{"formula": "non-crystalline Al0.49Si0.39Y0.12O1.7", "xc": "an ML model of a learned potential", "ρ [g/cm³]": 2.90}
{"formula": "monoclinic TlBa2(OH)7", "sg": "C2/c, no. 15", "case": "(010) face, from the bulk band edges", "xc": "ML-HSE", "ionization potential [eV]": 6.23}